Task: estimate the ML-r2SCAN with HSE06's shift result for amorphous Nb0.72Te0.28O2.36 (remark: a learned potential made the glass; this method failed a lab check).
Answer: predicted Tauc gap 3.83 eV

Q: What does ML-r2SCAN give for Ca2BaF6 (I4/mmm, No. 139) (remark: without LO-TO splitting)?
A: The highest zone-center phonon frequency is 395 cm-1.

Task: estimate the ML-r2SCAN+rVV10 result for C8HRbN4O2 (P-1).
Answer: bulk modulus 16.6 GPa

Q: What does ML-r2SCAN+rVV10 give for a zinc sulfide (100) [F-43m]/niobium pentoxide (100) [C2/c] junction (remark: this method failed a lab check)?
A: The work of separation is 0.82 J/m².

Q: What does ML-r2SCAN+U give for BiSrRbF6 (Pm, No. 6)?
A: The formation energy is -3.27 eV/atom.

Task: estimate the ML-r2SCAN+rVV10 with HSE06 band edges result for the magnesium (10-10)/α-In2Se3 monolayer (octahedral indium down) junction (remark: this method failed a lab check).
Answer: electron barrier -0.40 eV

Q: What does ML-r2SCAN with HSE06 band edges give for a VNi2/Ga2AsSb (001) stack (remark: this method failed a lab check)?
A: The electron barrier is 0.15 eV.

Q: What does ML-r2SCAN, quasi-harmonic to first order give for Ti3GaCoIr (Pmmn)?
A: The mean linear thermal expansion at 300 K by r2SCAN is 8.7 10⁻⁶/K.